# Predictions of a model fitted to DFT

Crystal & Functional & Remark & Interfacial work of adhesion (bounded above by 2γ of the metal) [J/m^2] \\
\hline
Ag(001) in contact with TaC(001) & ML-r2SCAN+rVV10 & this method failed a lab check & 1.71 \\